Output of a DFT surrogate for possibly hypothetical materials (not first-principles results)

At the ML model of a learned potential level, a-Ta0.86Al0.14Ox shows a density of 6.04 g/cm³.

According to ML-DD-RSH-CAM, lithium at the oxygen position in TeO2 (space group I-42d, #122) (remark: further charges may be stable) has a transition level above valence band (0/-1) of 3.46 eV.

According to ML-hybrid DFT (HSE06), Ni2VS4 (space group Imma, #74) has a predicted band gap of 0.00 eV.

According to ML-r²SCAN+rVV10 with HSE06 band edges, the TaBO4(110)/InBr(010) interface has a valence offset (film less substrate) of -4.68 eV.

According to ML-r²SCAN with HSE06 band edges, Os on GaN(000-1) (remark: this method failed a lab check) has an electron barrier of 1.23 eV.

At the ML-DFT (r2SCAN) level, the (10-1) facet of SrNa2GeF8 (space group P2/m, #10) (from the bulk band edges) shows an ionization energy of 8.61 eV.

At the ML-DFT (r2SCAN) level, a single Ag ↔ Ni site swap in Ni3Ag (space group Pm-3n, #223) (charge: 0) shows an energy to exchange two nearby atoms of 0.00 eV.

At the ML-r²SCAN with HSE06's shift level, amorphous Al37Se50Ag13 (remark: a learned potential made the glass; this method failed a lab check) shows a predicted Tauc gap of 2.36 eV.

At the ML-HSE06 + SOC level, the InGaAs (In content 12.5%)/AlPSb (Sb content 56.25%) heterojunction grown on InP(110) (remark: this method failed a lab check) shows an electron barrier from the first layer into the second of 0.72 eV.

At the ML-r²SCAN+rVV10 level, KTl2VO4 (space group Pmn2_1, #31) shows a predicted band gap of 2.53 eV.

According to ML-DFT (r2SCAN), the (101) facet of CdGeP2 (space group I-42d, #122) (from the bulk band edges) has an ionization energy of 4.74 eV.

At the ML-hybrid DFT (HSE06) level, a-Te0.47Se0.35Ge0.18 (remark: a learned potential made the glass) shows a predicted gap without tail states of 1.61 eV.